Rough figures, taken from calculations and perturbed at random.

For a system consisting of substitutional As on the N site at the In0.25Ga0.75N/GaN(0001) interface (at a coverage of 2.85 × 10¹⁴ atoms cm⁻²), the approximate HSE band offset shift (In0.25Ga0.75N − GaN) is about -0.10 eV.
As for Pb in place of Ge or Si at the interface of Ge on Si(001) (1.69×10¹⁴ per cm²), the change in the band-edge discontinuities (Ge side minus Si side) with approximate HSE comes out at -0.01 eV.
For interfacial N occupying As or P lattice sites in the In0.5Ga0.5P/GaAs(001) heterostructure (at a coverage of 1.56 × 10¹⁴ atoms cm⁻²), the band offset shift (In0.5Ga0.5P − GaAs) expected from approximate r²SCAN is 0.0 eV.
In the case of boron incorporated on aluminum, gallium or indium sites at the interface between In0.5Al0.5P and the In0.5Ga0.5P(001) substrate (at a coverage of 1.55 × 10¹⁴ atoms cm⁻²), the band offset shift (In0.5Al0.5P − In0.5Ga0.5P) from approximate r²SCAN is -0.03 eV.
This section concerns substitutional N on the P site at the In0.5Al0.5P/In0.5Ga0.5P(001) interface (at a coverage of 1.55 × 10¹⁴ atoms cm⁻²), whose band offset shift (In0.5Al0.5P − In0.5Ga0.5P) in approximate HSE is 0.0 eV.
